Estimates, from a fitted model

# ML-estimated band gap [eV]; ML-estimated melting point [K]
Rb4Ag8.4Li0.6Bi4S12 | 1.56, 941
CdP2Te | 1.16, 1056
Sr2CuO4 | 0.85, 1529
Cr2Ag2O3F2 | 2.42, 1511
PbBi2Se2.4S1.6 | 0.38, 1036
MgCr2Hg4Te8 | 0.53, 943
Rb1.9K0.1WS4 (space group Pnma) | 2.55, 923
Cu0.9Mn0.1SeO3 | 2.54, 873